Machine-learning estimates, not calculations

At the ML-predicted r2SCAN+rVV10 level, a CuZn(110) coating on ZrSi(210) (remark: this method has passed no lab check, and failed one on pairs that react) shows a work of separation W_sep of 2.64 J/m².
According to ML-predicted r2SCAN+rVV10, P-3m1 Sc2C(0001)/P6/mmm VB2(10-12) has a work of separation W_sep of 3.38 J/m².
At the ML-predicted r2SCAN+rVV10 level, R-3c Zr3O(0001)/P6_3/mmc CuAlO2(11-20) (remark: this method failed a lab check: work of separation) shows a work of separation W_sep of 2.27 J/m².
According to ML-predicted r2SCAN+rVV10, Fm-3m TaC(100) on Fm-3m LaBi(100) has a work of separation W_sep of 1.11 J/m².
According to ML-predicted r2SCAN+rVV10, Pm-3m SrTiO3(110)/R-3m AgScO2(01-12) has a work of separation W_sep of 1.3 J/m².
At the ML-predicted r2SCAN+rVV10 level, I4/mcm Ir3Si(001) on P21/c TaON(100) (remark: this method failed a lab check: work of separation) shows a work of separation W_sep of 2.11 J/m².
At the ML-predicted r2SCAN+rVV10 level, R-3m CdCl2(0001)/P2_12_12_1 KAs(001) shows a work of separation W_sep of 0.28 J/m².
At the ML-predicted r2SCAN+rVV10 level, P6_3/mmc Er(0001)/I-42d CuGaS2(101) (remark: this method failed a lab check: work of separation) shows a work of separation W_sep of 2.82 J/m².
At the ML-predicted r2SCAN+rVV10 level, Im-3m Na(110) on R-3m KPrTe2(0001) (remark: this method failed a lab check: work of separation) shows a work of separation W_sep of 0.27 J/m².
At the ML-predicted r2SCAN+rVV10 level, Cmcm NiB(110)/P2_1/m TaSe3(001) shows a work of separation W_sep of 1.38 J/m².
According to ML-predicted r2SCAN+rVV10, P4/mbm KAlF4(001)/Pbca HfO2(010) has a work of separation W_sep of 0.32 J/m².
At the ML-predicted r2SCAN+rVV10 level, P4_2/mnm TiO2(110)/P-3m1 Tm2O2S(0001) shows a work of separation W_sep of 0.89 J/m².
At the ML-predicted r2SCAN+rVV10 level, a Sr(001) coating on VSi2(0001) (remark: this method has passed no lab check, and failed one on pairs that react) shows a work of separation W_sep of 1.4 J/m².
At the ML-predicted r2SCAN+rVV10 level, P31c Ge3N4(10-10)/Pn-3m Ag2O(110) shows a work of separation W_sep of 1.95 J/m².
According to ML-predicted r2SCAN+rVV10, Im-3m Ta(100)/F-43m ScPtSb(100) (remark: this method failed a lab check: work of separation) has a work of separation W_sep of 2.95 J/m².
At the ML-predicted r2SCAN+rVV10 level, a Tl(0001) coating on CaTiO3(100) (remark: this method failed a lab check: a work of adhesion's change between two substrates) shows a work of separation W_sep of 0.47 J/m².
At the ML-predicted r2SCAN+rVV10 level, P4_2/mnm TaO2(110)/I4/mmm SrO2(001) (remark: this method failed a lab check: work of separation) shows a work of separation W_sep of 0.83 J/m².
At the ML-predicted r2SCAN+rVV10 level, I4_1md NbAs(001)/Fm-3m PbSe(100) (remark: this method failed a lab check: work of separation) shows a work of separation W_sep of 2.55 J/m².
According to ML-predicted r2SCAN+rVV10, P6/mmm LaZn5(11-21)/P6/mmm YbSi2(11-20) has a work of separation W_sep of 1.81 J/m².
According to ML-predicted r2SCAN+rVV10, Pm-3m LiTl(100)/Pm-3m VRh3(110) has a work of separation W_sep of 2.81 J/m².
At the ML-predicted r2SCAN+rVV10 level, P2_13 RhSi(111)/R-3 CaPtF6(01-12) (remark: this method failed a lab check: work of separation) shows a work of separation W_sep of 0.92 J/m².
According to ML-predicted r2SCAN+rVV10, Fd-3m YRh2(100)/P6_3/mmc Mo2GaC(0001) has a work of separation W_sep of 4.23 J/m².
According to ML-predicted r2SCAN+rVV10, Cmcm ZrGe2(021) on P42/mnm MnO2(100) (remark: this method failed a lab check: work of separation) has a work of separation W_sep of 1.88 J/m².
According to ML-predicted r2SCAN+rVV10, Pm-3m ErMg(100)/I4/mmm WSi2(110) has a work of separation W_sep of 3.29 J/m².
According to ML-predicted r2SCAN+rVV10, P6_3/mmc V2AlC(0001)/P6_3/mmc Sm(0001) has a work of separation W_sep of 3.54 J/m².
According to ML-predicted r2SCAN+rVV10, Cmcm SrSn(010) on P6/mmm TiB2(10-12) has a work of separation W_sep of 1.64 J/m².
At the ML-predicted r2SCAN+rVV10 level, Fm-3m ScSb(100) on Fm-3m Cu(111) shows a work of separation W_sep of 1.88 J/m².
According to ML-predicted r2SCAN+rVV10, R-3m RbYS2(0001)/R-3m KNdTe2(0001) has a work of separation W_sep of 0.74 J/m².
At the ML-predicted r2SCAN+rVV10 level, P6_3/mmc Tm(0001)/P2_12_12 Pd7Se4(110) shows a work of separation W_sep of 3.9 J/m².
At the ML-predicted r2SCAN+rVV10 level, Fm-3m ScS(100) on I4/mmm TiGa3(101) shows a work of separation W_sep of 1.26 J/m².
At the ML-predicted r2SCAN+rVV10 level, Fm-3m BaS(100)/Fm-3m LiCl(100) shows a work of separation W_sep of 0.35 J/m².
According to ML-predicted r2SCAN+rVV10, Pnma Cr3C2(100)/Pm-3m Pd3Sn(110) has a work of separation W_sep of 3.69 J/m².